ML estimates for materials that may not exist:

Q: What does ML-r2SCAN give for Al₃ZnP₃Se(110) surface (Pmn2₁)?
A: The surface energy is 0.75 J/m².

Task: estimate the ML-r2SCAN result for ZrCu₂I₆(010) surface (Pc).
Answer: surface energy 0.06 J/m²

Task: estimate the ML-r2SCAN+rVV10 result for ZnLu₃Ge(001) surface (Cmcm).
Answer: surface energy 1.47 J/m²

Task: estimate the ML-r2SCAN result for the (201) surface of TaNb2B2 (P4/mbm).
Answer: surface energy 3.22 J/m²

Q: What does ML-r2SCAN give for MnNb₁₅B₁₆(010) surface (Cmm2)?
A: The surface energy is 3.25 J/m².

Q: What does ML-r2SCAN give for the (10-11) surface of TaRe2C2 (P63/mmc)?
A: The surface energy is 3.41 J/m².

Q: What does ML-r2SCAN give for C₃SbO(100) surface (Pm3̄m)?
A: The surface energy is 0.04 J/m².

Task: estimate the ML-r2SCAN result for IrCe₄Ra₅O₁₅(100) surface (C2/m).
Answer: surface energy 0.93 J/m²

Q: What does ML-r2SCAN give for Co₂₄Ga₉La₇Ca₂(202̄1) surface (P3̄1m)?
A: The surface energy is 1.37 J/m².

Task: estimate the ML-r2SCAN result for CrBaN₂(112) surface (P4/nmm).
Answer: surface energy 0.64 J/m²

Task: estimate the ML-r2SCAN result for Rb₂Se₂O₇(1̄22) surface (P1).
Answer: surface energy 0.17 J/m²

Q: What does ML-r2SCAN give for Sn₂SrO₅(110) surface (Pnma)?
A: The surface energy is 0.98 J/m².

Task: estimate the ML-r2SCAN result for the (101) surface of CaCu (P21/m).
Answer: surface energy 0.67 J/m²

Task: estimate the ML-r2SCAN result for Sn₃Co₇(010) surface (C2/m).
Answer: surface energy 1.23 J/m²

Q: What does ML-r2SCAN give for the (0001) surface of PbBi6S10 (R-3m)?
A: The surface energy is 0.06 J/m².

Task: estimate the ML-r2SCAN+rVV10 result for C₁₄H₁₈F₂N₆O₆(001) surface (P1̄).
Answer: surface energy 0.18 J/m²

Q: What does ML-r2SCAN give for FeCoP₂(100) surface (Pmc2₁)?
A: The surface energy is 1.92 J/m².

Task: estimate the ML-r2SCAN result for ordered Ta₀.₅Nb₀.₅W(100) surface (C2/m).
Answer: surface energy 3.24 J/m²

Q: What does ML-r2SCAN give for the (130) surface of Ac3GeSe2 (Immm)?
A: The surface energy is 0.59 J/m².

Task: estimate the ML-r2SCAN result for the (11-23) surface of BP2Ru3 (R3m).
Answer: surface energy 1.77 J/m²

Task: estimate the ML-r2SCAN result for Pd₆Sr₂Ge(001) surface (P4/m).
Answer: surface energy 1.15 J/m²

Task: estimate the ML-r2SCAN result for CoLa₂Si₃(010) surface (Fmmm).
Answer: surface energy 1.43 J/m²

Task: estimate the ML-r2SCAN result for Pd₃CaBa₂O₆(011) surface (Fmmm).
Answer: surface energy 1.04 J/m²

Task: estimate the ML-r2SCAN+rVV10 result for Cr₂Al₃Sb₃Te₄Se₅(001) surface (Pm).
Answer: surface energy 0.19 J/m²

Q: What does ML-r2SCAN give for ThCuNaS₃(130) surface (Cmcm)?
A: The surface energy is 0.45 J/m².

Q: What does ML-r2SCAN give for Sm₃SrSi₄Ge₂(100) surface (P4/nmm)?
A: The surface energy is 0.82 J/m².

Q: What does ML-r2SCAN give for ordered CaGe₀.₅Si₀.₅O₃(100) surface (Fm3̄m)?
A: The surface energy is 1.29 J/m².

Task: estimate the ML-r2SCAN result for In₂MgY(001) surface (P4/mmm).
Answer: surface energy 1.07 J/m²

Q: What does ML-r2SCAN give for Mg₅YSr₄(102) surface (P4/mmm)?
A: The surface energy is 0.62 J/m².

Q: What does ML-r2SCAN give for the (100) surface of CoRuZnGe (F-43m)?
A: The surface energy is 2.03 J/m².

Q: What does ML-r2SCAN give for La₂O₂PbN₂(031) surface (Immm)?
A: The surface energy is 0.73 J/m².

Task: estimate the ML-r2SCAN result for the (105) surface of YPt2Ge2 (I4/mmm).
Answer: surface energy 0.98 J/m²